Estimates, from a fitted model

Columns: ML-estimated highest phonon frequency [cm⁻¹]; ML-estimated bulk modulus [GPa]; ML-estimated Debye temperature θ_D [kelvin]; ML-estimated total thermal conductivity [W/(m K)]
GaPH<sub>2</sub>O<sub>5</sub>: 3005 73 542 3.7